Rough figures, taken from calculations and perturbed at random

Task: estimate the approximate HSE06 result for Ge on the Si sublattice next to the Ge_Si substitutional defect in 4H-SiC.
Answer: association energy for Ge_Si(0) + Ge_Si(0) → Ge_Si–Ge_Si(0) -0.23 eV

Task: estimate the approximate HSE06 result for Zr at a site normally held by Hf in the first coordination shell of Ta on the Hf sublattice in ferroelectric orthorhombic HfO2.
Answer: thermodynamic charge transition level (-1/-3) from the valence band 5.05 eV